Machine-learning estimates, not calculations

Compound & Method & Interfacial work of separation [J m⁻²] \\
\hline
hexagonal NbSe₂(0001)/tetragonal Nb₃Si₂(100) & estimated r2SCAN+rVV10 & 2.11 \\